Estimates for ideal, clean interfaces

Formula & Functional & Ideal work of separation [J/m²] \\
\hline
film of rock-salt GdSb (100) on cubic LuPd (100) & surrogate r2SCAN+rVV10 & 2.05 \\
Fm-3m PtIn2(111) on Pm-3m Cu3Au(111) & surrogate r2SCAN+rVV10 & 2.03 \\